SrCa2(MoO3)3 in P21 / ML-r2SCAN meta-GGA / κ_L,min 1.59 W m⁻¹ K⁻¹
monoclinic SrCuScS₃ in P2₁ / ML-r2SCAN meta-GGA / ρ 3.91 g/cm³
tetragonal TiV₂Cu in P4mm / ML-r2SCAN meta-GGA / optical reflectivity R at 450 nm 52.8 %
C21H28Cl2Se6 in P1 / ML-r²SCAN+rVV10 shifted to the HSE06 gap / birefringence at 589 nm 0.31
La6Mg2CO in Fm-3m / ML-r2SCAN meta-GGA / product of resistivity and mean free path 17.2 ×10⁻¹⁶ Ω m²
tetragonal AgGaAl in I4mm / ML-r2SCAN meta-GGA / imaginary part of the dielectric constant at a wavelength of 633 nm 24.9
ONiB in Pm / ML-r2SCAN meta-GGA (remark: probably metallic, and in good metals electrons carry most of the heat) / κ_L,min 1.54 W m⁻¹ K⁻¹
Cs2BeHfS4 in Fddd / ML-r²SCAN+rVV10 / c-axis hole effective mass 7.9 mₑ
hexagonal Sr₅Bi₃ in P6₃/mcm / ML-r²SCAN+rVV10 / product of resistivity and mean free path 546 ×10⁻¹⁶ Ω m²
BaMgH4 in Cmc21 / ML-r2SCAN meta-GGA / longitudinal piezoelectric e constant maximised over direction 0.78 C/m2
triclinic CsAg₂NbCl₈ in P-1 / ML-r2SCAN meta-GGA / electronic band gap at the r2SCAN level without SOC 0.53 eV
tetragonal BaSb₂MgN in P4/mmm / ML-r²SCAN+rVV10 / energy of the lowest plasmon mode 9.9 eV
LiMgZnGaS4 in I-4 / ML-r2SCAN meta-GGA / ρ 2.97 g/cm³
amorphous Zn56Sn31Zr13 oxide / ML-r²SCAN+rVV10 (remark: a learned potential made the glass) / mean cation coordination number 5.09
Sc4CoAg in P4/mmm / ML-r2SCAN meta-GGA / C11 130 GPa
CsKPb2Cl6 in R3 / ML-r²SCAN+rVV10 shifted to the HSE06 gap / ideal solar cell efficiency η (thickness L = 0.5 μm, direct absorption) 1.2 %